Surrogate-model predictions

Formula	Space group	Case	Functional	Pairing energy for E_F at midgap (energy released on pairing) [eV]
diamond cubic Si	Fd-3m	Zn on Si's site next to interstitial Na	surrogate DFT-HSE06	1.07